Machine-learning estimates, not calculations

- V2GaC (0001) on a CaPtF6 (01-12) substrate: surrogate r2SCAN+rVV10 (remark: this method failed a lab check: work of separation) work per unit area to separate the interface into two free surfaces 4.7 J/m²